Values estimated by a neural network for known or invented materials:

Mo4GaGeC2 (0001) (P-6m2, no. 187) was studied in ML-RPBE, where its N adsorption energy (RPBE) equals -1.12 eV. Fe5Si4 (001) (P4/mmm, no. 123) was studied in ML-BEEF-vdW, on RPBE's structures, where its BEEF-vdW-computed energy of adsorption for OH equals -0.69 eV. The (0001) surface of Cs5Tl2Sn5Hg3 (P-6m2) was studied in an ML model of the study of adsorption in HSE06+D4 (starting from r²SCAN's structures), where its ΔE_H* (HSE06+D4) equals 0.01 eV. Ag2Pt2Be3 (001) (I4/mmm, no. 139) was studied in ML-RPBE, where its S adsorption energy (RPBE) equals -0.29 eV.